{"formula": "bilayer SnSSe", "xc": "ML-r2SCAN+rVV10", "remark": "this method failed a lab check", "reversible work of separation per unit interface area [J/m²]": 0.252}
{"formula": "bilayer NbOsS₄", "xc": "ML-r2SCAN+rVV10", "remark": "this method failed a lab check", "reversible work of separation per unit interface area [J/m²]": 0.370}
{"formula": "bilayer SeTe", "xc": "ML-r2SCAN+rVV10", "remark": "this method failed a lab check", "reversible work of separation per unit interface area [J/m²]": 0.351}
{"formula": "bilayer RuS₂", "xc": "ML-r2SCAN+rVV10", "remark": "this method failed a lab check", "reversible work of separation per unit interface area [J/m²]": 0.445}
{"formula": "bilayer RhSiTe₃", "xc": "ML-r2SCAN+rVV10", "remark": "this method failed a lab check", "reversible work of separation per unit interface area [J/m²]": 0.331}
{"formula": "bilayer KC₂H₃O₃", "xc": "ML-r2SCAN+rVV10", "remark": "this method failed a lab check", "reversible work of separation per unit interface area [J/m²]": 0.223}
{"formula": "bilayer TaSe₂Br₂", "xc": "ML-r2SCAN+rVV10", "remark": "this method failed a lab check", "reversible work of separation per unit interface area [J/m²]": 0.231}
{"formula": "bilayer CsGeTe", "xc": "ML-r2SCAN+rVV10", "remark": "this method failed a lab check", "reversible work of separation per unit interface area [J/m²]": 0.255}
{"formula": "bilayer CaHI", "xc": "ML-r2SCAN+rVV10", "remark": "this method failed a lab check", "reversible work of separation per unit interface area [J/m²]": 0.229}
{"formula": "bilayer TcTe₂", "xc": "ML-r2SCAN+rVV10", "remark": "this method failed a lab check", "reversible work of separation per unit interface area [J/m²]": 0.329}
{"formula": "bilayer Zr₅P₂Te₄", "xc": "ML-r2SCAN+rVV10", "remark": "this method failed a lab check", "reversible work of separation per unit interface area [J/m²]": 0.381}
{"formula": "bilayer Ta₂PtSe₆", "xc": "ML-r2SCAN+rVV10", "remark": "this method failed a lab check", "reversible work of separation per unit interface area [J/m²]": 0.343}
{"formula": "bilayer CoPb₂O₂I₂", "xc": "ML-r2SCAN+rVV10", "remark": "this method failed a lab check", "reversible work of separation per unit interface area [J/m²]": 0.268}
{"formula": "bilayer BeSe", "xc": "ML-r2SCAN+rVV10", "remark": "this method failed a lab check", "reversible work of separation per unit interface area [J/m²]": 0.330}
{"formula": "bilayer ZrSTe", "xc": "ML-r2SCAN+rVV10", "remark": "this method failed a lab check", "reversible work of separation per unit interface area [J/m²]": 0.293}
{"formula": "bilayer LuOBr", "xc": "ML-r2SCAN+rVV10", "remark": "this method failed a lab check", "reversible work of separation per unit interface area [J/m²]": 0.272}